According to ML-r²SCAN with HSE06 band edges, RhBi on a GaAs (001) substrate (remark: this method failed a lab check) has an electron barrier height of 0.76 eV.